# Output of a DFT surrogate for real and hypothetical materials (not calculations)

[ML-r2SCAN+rVV10] Sn(100)–ML PdS2 interface: unrelaxed interfacial cleavage energy = 0.44 J m-2
[ML-r2SCAN+rVV10] NiSi2(110)–ML HfSe2 interface: unrelaxed interfacial cleavage energy = 0.36 J m-2
[ML-r2SCAN+rVV10] monolayer GaTe on Nb(110): unrelaxed interfacial cleavage energy = 1.38 J m-2
[ML-r2SCAN+rVV10] VN(100)–ML PtTe2 interface: unrelaxed interfacial cleavage energy = 0.69 J m-2
[ML-r2SCAN+rVV10] monolayer BiOI on Pt3Sn(111): unrelaxed interfacial cleavage energy = 0.38 J m-2
[ML-r2SCAN+rVV10] Au(111)–ML GeSe interface: unrelaxed interfacial cleavage energy = 0.89 J m-2
[ML-r2SCAN+rVV10] monolayer MoSSe (S side down) on Ni(110): unrelaxed interfacial cleavage energy = 1.75 J m-2
[ML-r2SCAN+rVV10] Ag(100)–ML WSSe (Se side down) interface: unrelaxed interfacial cleavage energy = 0.66 J m-2
[ML-r2SCAN+rVV10] Cr(110)–ML MoSi2N4 interface: unrelaxed interfacial cleavage energy = 0.98 J m-2
[ML-r2SCAN+rVV10] NbN(100)–ML Bi2Se3 interface: unrelaxed interfacial cleavage energy = 1.55 J m-2
[ML-r2SCAN+rVV10] ZrSiTe–ML ZrNCl interface: unrelaxed interfacial cleavage energy = 0.22 J m-2
[ML-r2SCAN+rVV10] Ru(10-10)–ML ZrS3 interface: unrelaxed interfacial cleavage energy = 4.43 J m-2
[ML-r2SCAN+rVV10] Ti3C2Cl2–ML α-In2Se3 (octahedral In down) interface: unrelaxed interfacial cleavage energy = 0.25 J m-2
[ML-r2SCAN+rVV10] Rh(110)–ML ZrS2 interface: unrelaxed interfacial cleavage energy = 2.37 J m-2
[ML-r2SCAN+rVV10] monolayer WSe2 on NiAl(110): unrelaxed interfacial cleavage energy = 0.57 J m-2
[ML-r2SCAN+rVV10] MoSi2(110)–ML α-In2Se3 (tetrahedral In down) interface: unrelaxed interfacial cleavage energy = 1.41 J m-2
[ML-r2SCAN+rVV10] NiTe2–ML HfSe2 interface: unrelaxed interfacial cleavage energy = 0.28 J m-2
[ML-r2SCAN+rVV10] Ni(111)–ML MoS2 interface: unrelaxed interfacial cleavage energy = 1.46 J m-2
[ML-r2SCAN+rVV10] graphite–ML TiS3 interface: unrelaxed interfacial cleavage energy = 0.33 J m-2
[ML-r2SCAN+rVV10] Cu(100)–ML arsenene interface: unrelaxed interfacial cleavage energy = 1.23 J m-2
[ML-r2SCAN+rVV10] Ni(100)–ML α-In2Se3 (tetrahedral In down) interface: unrelaxed interfacial cleavage energy = 3.63 J m-2
[ML-r2SCAN+rVV10] IrO2(110)–ML Sb2Te3 interface: unrelaxed interfacial cleavage energy = 1.44 J m-2
[ML-r2SCAN+rVV10] Bi(0001)–ML TiS3 interface: unrelaxed interfacial cleavage energy = 0.35 J m-2
[ML-r2SCAN+rVV10] monolayer ZrS3 on Co(0001): unrelaxed interfacial cleavage energy = 2.44 J m-2
[ML-r2SCAN+rVV10] Rh(100)–ML PtSe2 interface: unrelaxed interfacial cleavage energy = 1.95 J m-2
[ML-r2SCAN+rVV10] CuZn(110)–ML SnS interface: unrelaxed interfacial cleavage energy = 0.82 J m-2
[ML-r2SCAN+rVV10] Sn(100)–ML α-In2Se3 (octahedral In down) interface: unrelaxed interfacial cleavage energy = 0.46 J m-2
[ML-r2SCAN+rVV10] monolayer WSSe (S side down) on Au(111): unrelaxed interfacial cleavage energy = 0.59 J m-2
[ML-r2SCAN+rVV10] monolayer BiOI on AuAl2(111): unrelaxed interfacial cleavage energy = 0.34 J m-2
[ML-r2SCAN+rVV10] WSi2(110)–ML PtS2 interface: unrelaxed interfacial cleavage energy = 1.43 J m-2
[ML-r2SCAN+rVV10] NiAl(110)–ML WSi2N4 interface: unrelaxed interfacial cleavage energy = 0.34 J m-2
[ML-r2SCAN+rVV10] TaN(110)–ML PdSe2 interface: unrelaxed interfacial cleavage energy = 4.66 J m-2